Estimates from a network trained on simulations.

BaRbCl₃ (R3c) | ML-HSE | predicted band gap 6.46 eV
Pt₄Ca₃Ge₄ (I4̄3m) | ML-r²SCAN | electron-phonon resistivity at 300 K 93 μΩ-cm
Ac₂SiO₅(010) surface (P2₁/c), from the bulk band edges | ML-r²SCAN | ionization energy 5.94 eV
amorphous Ni78Mg22 oxide | ML-r²SCAN with HSE06's shift (remark: a learned potential made the glass; this method failed a lab check) | predicted Tauc bandgap Eg 3.95 eV